Predictions of a model fitted to DFT for real and hypothetical materials (not simulated directly):

We ran ML-DFT (r2SCAN) on ZrHf3Ge4 (Fm-3m) and found that its phonon-limited resistivity at 300 K is 31.1 μΩ cm. We ran ML-DFT (r2SCAN) on Ti3Rh20B6 (Fm-3m) and found that its phonon-limited resistivity at 300 K is 39.6 μΩ cm.